These calculated values have been blurred a little, so none is exact.

For the lowest energy found relative to the nearest pair (charge +2, 4.5 Å apart) for a pair made of a nitrogen monovacancy and a carbon atom occupying a nitrogen lattice site in hexagonal gallium nitride, the approximate r2SCAN value is 0.38 eV.
The approximate r2SCAN lowest energy found relative to the nearest pair (charge -1, 4.5 Å apart) for a pair made of an yttrium monovacancy and an oxygen monovacancy in cubic yttrium oxide (#206) is 1.31 eV.
Applied to a pair made of a substitutional silicon atom and a substitutional aluminum atom in germanium-I, approximate r2SCAN gives the lowest energy found relative to the nearest pair (charge -1, 5.68 Å apart) as about 0.11 eV.
For a pair made of a zirconium atom occupying an aluminum lattice site and a gallium atom occupying an aluminum lattice site in wurtzite aluminum nitride (#186), we find the approximate r2SCAN lowest energy found relative to the nearest pair (charge +1, 4.37 Å apart) to be about 0.09 eV.
For a system consisting of a pair made of a substitutional tin atom and a substitutional nitrogen atom in diamond-cubic germanium, the approximate r2SCAN lowest energy found relative to the nearest pair (charge +1, 4.01 Å apart) is about 0.5 eV.
Within the approximate r2SCAN approximation, the lowest energy found relative to the nearest pair (charge -2, 4.9 Å apart) for a pair made of an indium monovacancy and a selenium atom occupying a phosphorus lattice site in zinc-blende indium phosphide (#216) (remark: Se_P–v_In can rearrange into a lower defect) takes the value 0.6 eV.
Based on approximate r2SCAN, the lowest energy found relative to the nearest pair (charge +1, 4.54 Å apart) for a pair made of a tin atom occupying a hafnium lattice site and a niobium atom occupying a hafnium lattice site in monoclinic hafnium oxide (#14) is estimated at about -0.3 eV.
